Machine-learning estimates, not calculations

With ML-predicted hybrid DFT (HSE06), we obtain for the C-F pair (C_i–F_i) in monoclinic hafnium dioxide (remark: shallow levels aren't counted) a transition level above valence band (-3/-4) of 5.62 eV.
Calculations on the C-Cu pair (C_Al–Cu_i) in corundum (aluminium oxide) with ML-predicted hybrid DFT (HSE06) yield a binding energy (positive if they attract) (between neutral defects) of 5.49 eV.
Calculations on the Mg-Cu pair (Mg_Zr–Cu_i) in monoclinic zirconium oxide [No. 14] with surrogate hybrid DFT (HSE06) yield a binding energy (positive if they attract) (Fermi level at the conduction band's bottom) of 0.23 eV.
With ML-hybrid DFT (HSE06), we obtain for the Ga-P pair (Ga_C–P_Si) in 4H-silicon carbide a binding energy (positive if they attract) (Ga_C(+1) + P_Si(+1) → Ga_C–P_Si(+2)) of 0.34 eV.